Surrogate-model predictions

{"formula": "α-quartz SiO2", "sg": "P3221", "case": "Se on O's site next to interstitial Li", "xc": "surrogate HSE06", "Eb (positive if bound) for EF at midgap [eV]": -0.01}
{"formula": "2H-tungsten(IV) selenide", "case": "Al atom occupying a W lattice site adjacent to a P atom occupying a Se lattice site", "xc": "surrogate HSE06", "Eb (positive if bound) for Al_{W}× + P_{Se}′ ⇌ (Al_{W}-P_{Se})′ [eV]": 0.29}